Neural-network predictions for real and hypothetical materials.

CoIr18W2Au3 (space group R-3m, No. 166) | ML-r2SCAN | predicted band-gap energy: 0.00 eV
Li3AlTe3 (space group Cmc21, No. 36) | ML-r2SCAN+rVV10 | predicted band-gap energy: 2.67 eV